Machine-learning estimates, not calculations

I41/amd Sn(100) on I4/m Nb5Te4(110) / ML-estimated r2SCAN+rVV10 / work of separation: 0.69 J/m²